ML-r²SCAN predicts that a Dy/β-Ga2O3 (010) Schottky junction has an interface energy per unit area of -6.09 J/m^2.
ML-r²SCAN gives a LaC2/InP (001) Schottky junction an interface energy per unit area of -0.56 J/m^2.
ML-r²SCAN gives HfZn2 on CdZnTe2(110) an interface energy per unit area of 0.74 J/m^2.
ML-r²SCAN gives a V5Si3/N-terminated diamond (001) Schottky junction an interface energy per unit area of 3.00 J/m^2.
ML-r²SCAN predicts that a MgGa2/diamond (111) Schottky junction has an interface energy per unit area of 3.09 J/m^2.
ML-r²SCAN predicts that a ZrN/AlAs (110) Schottky junction has an interface energy per unit area of 1.62 J/m^2.
ML-r²SCAN predicts that a PdSn3/Ge (001) Schottky junction has an interface energy per unit area of 0.62 J/m^2.
ML-r²SCAN gives a VIr3/AlN (0001) Schottky junction an interface energy per unit area of 2.54 J/m^2.
ML-r²SCAN gives a HfGe2/SiGe (001) Schottky junction an interface energy per unit area of 0.97 J/m^2.
ML-r²SCAN predicts that a PdCoO2/AlGaSb2 (001) Schottky junction has an interface energy per unit area of -3.63 J/m^2.
ML-r²SCAN gives a Mo2C/GaSb (001) Schottky junction an interface energy per unit area of 1.56 J/m^2.
ML-r²SCAN predicts that a Ti2N/Si (110) Schottky junction, with As segregated at the interface has an interface energy per unit area of 0.85 J/m^2.
ML-r²SCAN gives a TiRe/AlGaN2 (0001) Schottky junction an interface energy per unit area of 1.06 J/m^2.
ML-r²SCAN predicts that an YGe/3C-SiC (110) Schottky junction has an interface energy per unit area of 1.96 J/m^2.
ML-r²SCAN predicts that a LaGa2/β-Ga2O3 (001) Schottky junction has an interface energy per unit area of -0.48 J/m^2.
ML-r²SCAN predicts that an Au3Cu/AlSb (110) Schottky junction has an interface energy per unit area of 0.18 J/m^2.
ML-r²SCAN predicts that an Au/InAs (110) Schottky junction has an interface energy per unit area of 0.51 J/m^2.
ML-r²SCAN predicts that a TiB2/GaAs (001) Schottky junction has an interface energy per unit area of 2.24 J/m^2.
ML-r²SCAN gives a CuTe/Ge (110) Schottky junction an interface energy per unit area of 0.47 J/m^2.
ML-r²SCAN gives a Mo3Ge/In2AsP (110) Schottky junction an interface energy per unit area of 1.31 J/m^2.
ML-r²SCAN predicts that an YCu5/Si (001) Schottky junction, with Cl segregated at the interface has an interface energy per unit area of 0.16 J/m^2.
ML-r²SCAN gives ScPt3 on diamond(111) an interface energy per unit area of 3.68 J/m^2.
ML-r²SCAN predicts that VPt2 on 4H-SiC(000-1) has an interface energy per unit area of 1.09 J/m^2.
ML-r²SCAN predicts that a Cu2As/diamond (001) Schottky junction has an interface energy per unit area of 3.93 J/m^2.
ML-r²SCAN gives a NbAl3/Ga2AsP (001) Schottky junction an interface energy per unit area of 1.17 J/m^2.
ML-r²SCAN gives a Nb6C5/GaAs (110) Schottky junction an interface energy per unit area of 1.13 J/m^2.
ML-r²SCAN gives Gd3Si5 on AlGaSb2(001) an interface energy per unit area of 0.27 J/m^2.
ML-r²SCAN predicts that a La/c-BN (110) Schottky junction has an interface energy per unit area of 1.87 J/m^2.
ML-r²SCAN gives a LaSn3/Ge (001) Schottky junction an interface energy per unit area of 0.28 J/m^2.
ML-r²SCAN gives a Gd3Si5/α-Ga2O3 (0001) Schottky junction an interface energy per unit area of -3.65 J/m^2.
ML-r²SCAN gives a NbGa3/ZnTe (110) Schottky junction an interface energy per unit area of 1.22 J/m^2.
ML-r²SCAN predicts that a TaPt3/InAlAs2 (110) Schottky junction has an interface energy per unit area of 0.81 J/m^2.